Rough figures, taken from calculations and perturbed at random

wurtzite GaN (P63mc), In on Ga's site next to Zn on Ga's site by approximate HSE06 hybrid DFT → acceptor level (-1/0) above Ev 0.54 eV
aluminum nitride, substitutional Zn impurity at the Al site complexed with a substitutional Zn impurity at the Al site by approximate HSE06 hybrid DFT → double acceptor level (-2/-1) above Ev 1.25 eV
HfZrO4 (Pc), La on Zr's site next to Si on Hf's site, an ordered alloy by approximate HSE06 hybrid DFT (remark: the host may rearrange around La_Zr–Si_Hf(+1); the host may rearrange around La_Zr–Si_Hf(+2)) → double donor level (+1/+2) above Ev 0.08 eV
cubic scandium oxide (Ia3̄, cubic), substitutional Mg impurity at the Sc site complexed with a Sc-site vacancy by approximate HSE06 hybrid DFT → acceptor level (-1/0) above Ev 1.11 eV
beta-silicon nitride, substitutional C impurity at the N site complexed with a substitutional Ge impurity at the Si site by approximate HSE06 hybrid DFT → donor level (0/+1) above Ev 1.38 eV
α-quartz SiO2 (P3221), B on Si's site next to N on O's site by approximate HSE06 hybrid DFT → double acceptor level (-2/-1) above Ev 5.48 eV
monoclinic hafnium oxide, substitutional Sn impurity at the Hf site complexed with interstitial H by approximate HSE06 hybrid DFT → transition level (-1/+1) above Ev 4.44 eV
h-BN (P63/mmc), Mg on B's site next to N on B's site by approximate HSE06 hybrid DFT → acceptor level (-1/0) above Ev 3.64 eV